Estimates for ideal, clean interfaces

ML-predicted r²SCAN+rVV10 run on PdF4(110) with a PtSe2(0001) overlayer (remark: this method failed a lab check: work of separation) finished: work of separation = 0.7 J/m²
ML-predicted r²SCAN+rVV10 run on TiAl(101) in contact with fluorite-type CdF2(111) (remark: this method failed a lab check: a work of adhesion's change between two substrates) finished: work of separation = 1.9 J/m²
ML-predicted r²SCAN+rVV10 run on Fm-3m LaTe(100) on P21/m ZrTe3(001) finished: work of separation = 1.2 J/m²
ML-predicted r²SCAN+rVV10 run on Bi2O2Te(101) with a Be(10-10) overlayer (remark: this method failed a lab check: work of separation) finished: work of separation = 1.1 J/m²
ML-predicted r²SCAN+rVV10 run on Ag2MoO4(110) with an AlP(110) overlayer finished: work of separation = 1.6 J/m²
ML-predicted r²SCAN+rVV10 run on Ti2C(100) with a Cd(10-11) overlayer finished: work of separation = 2.3 J/m²
ML-predicted r²SCAN+rVV10 run on ZrC(100) with an AuSn4(010) overlayer finished: work of separation = 1.8 J/m²
ML-predicted r²SCAN+rVV10 run on NdCd(110) with a Co2FeGa(100) overlayer finished: work of separation = 3 J/m²
ML-predicted r²SCAN+rVV10 run on TiSi2(001) [Cmcm] with a HfGe2(010) overlayer finished: work of separation = 2.5 J/m²
ML-predicted r²SCAN+rVV10 run on CoB(210) with an Au(110) overlayer finished: work of separation = 2.7 J/m²
ML-predicted r²SCAN+rVV10 run on TlErS2(0001) with a CdCl2(0001) overlayer finished: work of separation = 0.2 J/m²
ML-predicted r²SCAN+rVV10 run on Fm-3m NiSi2(110) on I4/mmm Y2BiO2(103) finished: work of separation = 1.2 J/m²
ML-predicted r²SCAN+rVV10 run on Ba2BiSbO6(10-11) with a V2O5(001) overlayer finished: work of separation = 0.6 J/m²
ML-predicted r²SCAN+rVV10 run on AgBr(100) with an YB2(11-20) overlayer (remark: this method failed a lab check: work of separation) finished: work of separation = 1.8 J/m²
ML-predicted r²SCAN+rVV10 run on SrZn2P2(10-11) with an YPt3(100) overlayer (remark: this method failed a lab check: work of separation) finished: work of separation = 2 J/m²
ML-predicted r²SCAN+rVV10 run on CuAl2(110) with a WSi2(101) overlayer finished: work of separation = 3 J/m²
ML-predicted r²SCAN+rVV10 run on Ag(111) on YAlO3(100) (orthorhombic perovskite structure) (remark: this method failed a lab check: a work of adhesion's change between two substrates) finished: work of separation = 0.9 J/m²
ML-predicted r²SCAN+rVV10 run on Nb(110) in contact with Si-terminated A15-type Mo3Si(110) (remark: this method has passed no lab check, and failed one on pairs that react) finished: work of separation = 4.1 J/m²
ML-predicted r²SCAN+rVV10 run on Cmcm ZrGe2(010) on Cc Cu2GeS3(010) (remark: this method failed a lab check: work of separation) finished: work of separation = 1.8 J/m²
ML-predicted r²SCAN+rVV10 run on Pd(110) with a Bi(01-12) overlayer finished: work of separation = 2.6 J/m²
ML-predicted r²SCAN+rVV10 run on CuAu(101) in contact with scheelite-type BaWO4(101) (remark: this method failed a lab check: a work of adhesion's change between two substrates) finished: work of separation = 0.5 J/m²
ML-predicted r²SCAN+rVV10 run on Pnma GdGaO3(100) on Pnma TcP3(100) finished: work of separation = 1.4 J/m²
ML-predicted r²SCAN+rVV10 run on TaN(10-11) [P-6m2] with a TiN(100) overlayer finished: work of separation = 3 J/m²
ML-predicted r²SCAN+rVV10 run on WB2(0001) with a NiTe2(0001) overlayer finished: work of separation = 2.6 J/m²